ML-r²SCAN with HSE06's shift predicts that amorphous Ge17Se38Si45 (remark: a learned potential made the glass; this method failed a lab check) has a predicted Tauc-plot optical bandgap of 1.39 eV.

ML-r²SCAN gives As2BiPt7 (space group I4/mmm) a K_0 of 177 GPa.

ML-HSE predicts that As3Ge3K (space group Pnma) has an electronic dielectric constant of 9.6.

ML-r²SCAN gives Ga5NiAu6 intermetallic (space group Immm) a plasma energy ħω_p of 6.32 eV.

ML-r²SCAN+rVV10 with HSE06 band edges predicts that the CaZn2P2(0001)/Ag2BaGeS4(100) interface has an E_v(CaZn2P2) - E_v(Ag2BaGeS4) of 0.63 eV.

ML-r²SCAN gives Ba3NaLa3Cu2Te9 (space group P21/c) an electronic contribution to the dielectric constant from r2SCAN of 7.56.

ML-r²SCAN with hybrid band edges predicts that the amorphous Hf0.8Sr0.2O1.54N0.17–SiGe3 interface (remark: a learned potential made the glass; this method failed a lab check) has a conduction band offset (barrier for electrons) of 2.26 eV.

ML-HSE gives interstitial Si in AgSi2P3 (space group Cc) (remark: further charges may be stable) an ε(+/0) − E_v of 0.74 eV.